Every entry in this file is a machine-learned estimate of what the listed functional would return, not a calculated or measured result. Some random noise has been added.

What does surrogate r2SCAN+rVV10 give for the relaxed work of adhesion of Al (001)/TiSi2 (001) (C49 structure) with C at a dose of 3.2e14 cm^-2 between film and substrate (remark: this method has passed no lab check, and failed one on pairs that react)? 1.9 J m-2.
Note that the surrogate r2SCAN interfacial work of separation for RuAl (110) deposited over 8.3e14 S atoms per square centimetre on Hf-terminated SrHfO3 (101) (orthorhombic perovskite type) (remark: not checked against measurements) is 0.4 J m-2.
For reference, the surrogate r2SCAN+rVV10 work of separation for the Mo (110)/KCl (001) (rock salt type) interface after the addition of Al at 0.82 monolayer coverage (remark: this method failed a lab check: a work of adhesion's change between two substrates) is about 0.51 J m-2.
System: the interface between Cd (0001) and ZrO2 (100) (polar orthorhombic hafnia structure) containing 11.7 atoms/nm² of Zr (remark: this method failed a lab check: a work of adhesion's change between two substrates); functional: surrogate r2SCAN+rVV10; relaxed work of separation (cost per unit area of detaching the film, with the impurity on the more favourable face): 2.0 J m-2.
For MoC (10-11) (tungsten carbide type) covered first with 8.3e14 atoms/cm² of S and then with K (110) (remark: this method has passed no lab check, and failed one on pairs that react), the work of adhesion (energy per area to part the interface into relaxed surfaces, leaving the impurity where the energy is lower) at the surrogate r2SCAN+rVV10 level of theory is about 1.79 J m-2.
The relaxed work of separation (impurity left on the energetically preferred surface) that surrogate r2SCAN assigns to the interface between Li (110) and ZnO (10-10) (wurtzite type) containing C at a dose of 3.0e14 cm^-2 (remark: not checked against measurements) is 1.8 J m-2.
We consider Pd (111) on MoC (10-10) (tungsten carbide type) with 4.9e14 atoms/cm² of N between them (remark: not checked against measurements), for which the surrogate r2SCAN work of adhesion (energy per area to part the interface into relaxed surfaces, leaving the impurity where the energy is lower) is 2.4 J m-2.
For Cr (110) on C-terminated WC (0001) (tungsten carbide type) with an amount of Ti equivalent to 0.58 ML where the two meet (remark: this method has passed no lab check, and failed one on pairs that react), we find the surrogate r2SCAN+rVV10 relaxed adhesion energy (work per area to split the interface, minimized over which surface keeps the impurity) to be 3.7 J m-2.
We consider a film of Zn (0001) on Ti-terminated Ti2AlC (0001) (211 MAX type) with Cr at an areal density of 8.9 nm^-2 at the interface (remark: this method has passed no lab check, and failed one on pairs that react), for which the surrogate r2SCAN+rVV10 relaxed separation work (lower of the values for leaving the impurity on the film or on the substrate) is about 3.45 J m-2.
The predicted relaxed film-substrate work of separation for the Pd (001)/Sr-terminated SrHfO3 (101) (orthorhombic perovskite type) stack with Cl at a dose of 7.5e14 cm^-2 between the layers (remark: this method failed a lab check: a work of adhesion's change between two substrates), using surrogate r2SCAN+rVV10, is 1.1 J m-2.
For Ta (110) in contact with YAlO3 (100) (orthorhombic perovskite type) across an interface containing 1.10 ML of B (remark: this method failed a lab check: a work of adhesion's change between two substrates), we find the surrogate r2SCAN+rVV10 work of separation (relaxed separated slabs minus the joined interface, per unit area, with the impurity on its preferred side) to be 1.78 J m-2.
Checked the surrogate r2SCAN relaxed film-substrate work of separation for the CuAu (101)/Si-terminated La2SiO5 (010) (X1 oxyorthosilicate type) boundary decorated with 3.2 atoms of Zr per square nanometre (remark: not checked against measurements) and got about 1.2 J m-2.
At the surrogate r2SCAN level, the relaxed separation energy per unit area for Cd (0001) bonded to LaOBr (001) (matlockite type) with C at a coverage of 0.62 ML in between (remark: not checked against measurements) is 0.1 J m-2.
